# Learned estimates of DFT results (not first-principles results)

## W2B on diamond(110)
ML-r²SCAN results
interface energy: 4.37 J/m²

## GaN (0001) covered by PdSb
ML-r²SCAN results
interface energy: 1.52 J/m²